Estimates, from a fitted model

Columns: ML-estimated enthalpy of formation [eV per atom]; ML-estimated elastic modulus [gigapascals]; ML-estimated highest phonon frequency [cm⁻¹]; ML-estimated volume per atom [Å³]; ML-estimated Debye temperature θ_D [K]
Pd3W5 -0.04 289 244 15.33 330
IN (I4/mmm) 0.56 16.8 1090 27.9 121
MgRbF4 -3.1 51 501 14.72 316
K0.04Rb1.96TeCl6 -1.4 19.2 298 29.8 160
FeHf -0.29 239 201 15.66 365
Mo2Fe2O9 -1.8 83 963 14.46 376
Zn8TeSe7 -0.8 74 225 23.3 267
CoBaCl4 -2.0 30.5 303 26.0 202
TlHF2 -1.7 18.1 1488 15.92 146
BiSF -1.3 55 348 20.1 197
Sn2Gd2S7 -1.4 82 351 21.7 286
TeI2 -0.09 19.4 173 40.2 113
Co3Sn7 -0.11 150 237 18.97 309
NiCr3 0.04 262 305 11.73 522
ClF5 -0.71 13.1 879 14.99 184
Bi3Nb5 -0.09 109 237 21.3 201
In2Ag2S5 -0.49 47.8 345 21.9 210
V0.95Cr0.05S1.043 -1.1 167 390 14.36 450
Mo2.11Pt1.89 -0.30 393 230 14.98 411
MgGe3 -0.05 88 259 20.0 315
K7CuIr3Cl21 -1.4 18.2 355 25.7 160
Hf2Sb -0.65 122 212 21.7 207
Ga6SnS10 -0.9 53 411 22.8 275
Cu2AlNb (Fm-3m) -0.22 162 301 14.03 320
BrF -0.58 15.4 485 21.9 144
Co3Nd3Se7 -1.3 87 238 21.1 242
Mn2Ce -0.13 83 266 18.20 238
MgH2SeO5 -1.5 79 2611 10.55 440
CaH4Cl2Te2 -0.80 17.8 2279 21.9 165
W3Fe 0.07 355 291 14.65 360
SnCl -0.78 23.5 200 29.1 164
InZnLaO4 -2.6 144 661 13.79 401